Estimates, from a fitted model

# ML-estimated elastic constant C11 [gigapascals]; ML-estimated bulk modulus B [GPa]; ML-estimated enthalpy of formation [eV/at.]
Fe0.67Ni0.33 142 118 -0.01
Ni0.91Mn0.09 256 181 -0.08
CaCo2B2C 289 160 -0.35
Ge2Ru17 444 283 -0.04
Ta2CoPb3O9 177 121 -2.14
KYTeF10 41.9 23.0 -2.98
Re0.97W0.03 598 372 -0.05
IN 12.5 10.0 0.57
Zn5P3O12F 146 94 -2.33
Ba3CoAs2O9 134 81 -2.39
HfNiBi 190 111 -0.41
CsBaAlAu2F12 47.6 22.4 -2.52
Au0.92Re0.08 204 163 0.13
LiClO3 (lithium chlorate) 52 27.4 -0.78
TlCrF6 32.4 18.0 -2.45
LiNb0.36Ta0.64O3 213 129 -2.89